HfN0.35Cd2.65 sample notes — ML-estimated enthalpy of formation should be -0.29 eV/atom.
Worth remembering: Ti2Al3 has an ML-estimated formation energy of -0.46 eV/atom.